Within ML-r²SCAN+rVV10, Ti2CuSnSbO8 (space group #1) is found to have a mass density of 5.34 g/cc. Cs2MgF4 (space group I4/mmm) was studied in ML-r²SCAN shifted to the HSE06 gap, where its n(589 nm) equals 1.53.